Estimated by a model fitted to DFT

CaCu5-type ThIr5(0001) on top of monoclinic MnPS3(001) | ML-predicted r2SCAN+rVV10 (remark: this method failed a lab check: work of separation) | work of separation 1.8 J/m²
α-Ga(111) on top of orthorhombic SrZnO2(001) | ML-predicted r2SCAN+rVV10 (remark: this method failed a lab check: work of separation) | work of separation 1.5 J/m²
R-3m LiPb(11-20) on F-43m GaAs(110) | ML-predicted r2SCAN+rVV10 (remark: this method failed a lab check: work of separation) | work of separation 0.7 J/m²
cubic CoAl(110) on top of 4H-CdBr2(0001) | ML-predicted r2SCAN+rVV10 (remark: this method failed a lab check: work of separation) | work of separation 0.2 J/m²
Fd-3m HfMo2(110) on P-6m2 ZrTe(10-10) | ML-predicted r2SCAN+rVV10 | work of separation 2.1 J/m²
pyrochlore Bi2Ru2O7(111) on top of trigonal BaMg2P2(0001) | ML-predicted r2SCAN+rVV10 (remark: this method failed a lab check: work of separation) | work of separation 1.9 J/m²
orthorhombic GeS(100) on top of cubic SrCl2(111) | ML-predicted r2SCAN+rVV10 | work of separation 0.3 J/m²
cubic MgPd(110) on top of chalcopyrite CuInTe2(001) | ML-predicted r2SCAN+rVV10 (remark: this method failed a lab check: work of separation) | work of separation 1.6 J/m²
rhombohedral MoB2(10-14) on top of tetragonal AgLaOS(001) | ML-predicted r2SCAN+rVV10 (remark: this method failed a lab check: work of separation) | work of separation 1.6 J/m²
cubic FeCo(110) on top of cubic CsCl(110) | ML-predicted r2SCAN+rVV10 (remark: this method failed a lab check: work of separation) | work of separation 0.5 J/m²
tetragonal CoPt(001) on top of orthorhombic Ir3Si4(100) | ML-predicted r2SCAN+rVV10 | work of separation 4.3 J/m²
WC-type ZrTe(10-10) on top of hexagonal GaN(11-20) | ML-predicted r2SCAN+rVV10 (remark: this method failed a lab check: work of separation) | work of separation 0.8 J/m²
Os(0001) on O-terminated PdCoO2(0001) (delafossite structure) | ML-predicted r2SCAN+rVV10 (remark: this method has passed no lab check, and failed one on pairs that react) | work of separation 3.4 J/m²
P-3m1 TiSe2(0001) on Fm-3m GeTe(100) | ML-predicted r2SCAN+rVV10 (remark: this method failed a lab check: work of separation) | work of separation 0.3 J/m²
full-Heusler Co2FeAl(110) on top of orthorhombic Sb2Se3(100) | ML-predicted r2SCAN+rVV10 (remark: this method failed a lab check: work of separation) | work of separation 2 J/m²
R-3 ZnPtF6(01-12) on Cmc21 Si2N2O(100) | ML-predicted r2SCAN+rVV10 | work of separation 2.5 J/m²